Estimates, from a fitted model

# ML-estimated mean atomic volume [Å³ per atom]; ML-estimated melting temperature [kelvins]
Fe5Te2I9 (space group P21/c, monoclinic) = 33.3, 760
Nb-Ti-Ru compound NbTiRu (space group Im-3m, cubic) = 15.79, 2000
K2Ca3.94Ba0.06Si8O21 = 13.64, 1600
MgInW2O8 (space group C2/c) = 11.63, 1600
CuC2S2Br6O6 = 21.0, 430
NdCNi3 = 13.08, 1500
indium cobalt tin sulfide In1.82Co3Sn0.18S2 = 15.93, 1200
TeH6C2Se2NO8 = 11.62, 490